* Na in Ag at 700 K: ML-r2SCAN ΔG_seg at grain boundaries -0.24 eV
* Cu with Bi in solid solution (400 K): ML-r2SCAN ΔG_seg at grain boundaries -1.05 eV
* Rh with C in solid solution (450 K): ML-r2SCAN ΔG_seg at grain boundaries -0.78 eV
* Al with Pd in solid solution (900 K): ML-r2SCAN ΔG_seg at grain boundaries -0.36 eV
* Rh with Pd in solid solution (500 K): ML-r2SCAN ΔG_seg at grain boundaries -0.24 eV
* Ag with Hf in solid solution (550 K): ML-r2SCAN ΔG_seg at grain boundaries -0.10 eV
* Ti with F in solid solution (700 K): ML-r2SCAN ΔG_seg at grain boundaries -0.16 eV
* Pt with Ir in solid solution (750 K): ML-r2SCAN ΔG_seg at grain boundaries 0.05 eV
* Si in Pd at 700 K: ML-r2SCAN ΔG_seg at grain boundaries -0.93 eV
* W with La in solid solution (700 K): ML-r2SCAN ΔG_seg at grain boundaries -2.70 eV
* Ag with I in solid solution (450 K): ML-r2SCAN ΔG_seg at grain boundaries -0.67 eV
* Ir with Zn in solid solution (400 K): ML-r2SCAN ΔG_seg at grain boundaries -0.34 eV